Pd2Cu2In (space group C2/m); ML-r2SCAN; imaginary part of the interband dielectric function at 5 eV 6.2
Y2Rh3PdSb4 (space group Pm); ML-r2SCAN; imaginary part of the interband dielectric function at 5 eV 8.4
HfTi3Sn2C2 (space group P3m1); ML-r2SCAN; imaginary part of the interband dielectric function at 5 eV 13
Hf4U4CrIn3Mo (space group P3m1); ML-r2SCAN; imaginary part of the interband dielectric function at 5 eV 9
YCu3Si2 (space group Pbam); ML-r2SCAN; imaginary part of the interband dielectric function at 5 eV 9
TbNi9Si4 (space group I4/mcm); ML-r2SCAN; imaginary part of the interband dielectric function at 5 eV 7.3
NaZnBi6 (space group R-3); ML-r2SCAN; imaginary part of the interband dielectric function at 5 eV 3.8
AlRu7 (space group P4/mmm); ML-r2SCAN; imaginary part of the interband dielectric function at 5 eV 7.9
NbOs2O2Br6 (space group Cm); ML-r²SCAN+rVV10; imaginary part of the interband dielectric function at 5 eV 3.9
Y2ZrCu6Sn3 (space group Immm); ML-r2SCAN; imaginary part of the interband dielectric function at 5 eV 9
YRu4B4 (space group P42/nmc); ML-r2SCAN; imaginary part of the interband dielectric function at 5 eV 10
Rh7Au (space group P-1); ML-r2SCAN; imaginary part of the interband dielectric function at 5 eV 4.0
Y2NiRuSi2 (space group P-4m2); ML-r2SCAN; imaginary part of the interband dielectric function at 5 eV 8.0
Rh4Ge (space group Cmmm); ML-r2SCAN; imaginary part of the interband dielectric function at 5 eV 6.8
HgAsP (space group P-1); ML-r²SCAN+rVV10; imaginary part of the interband dielectric function at 5 eV 9
Ga3Ge2As2 (space group R3); ML-r2SCAN; imaginary part of the interband dielectric function at 5 eV 12